Machine-learning estimates, not calculations

{"compound": "rhombohedral BaNiF₆ (112̄0)/tetragonal ZrO₂ (101) interface", "method": "surrogate r2SCAN+rVV10", "work of separation W_sep [J/m^2]": 0.78}
{"compound": "P213 FeSi(110) on F-43m BeSe(110)", "method": "surrogate r2SCAN+rVV10", "work of separation W_sep [J/m^2]": 0.91}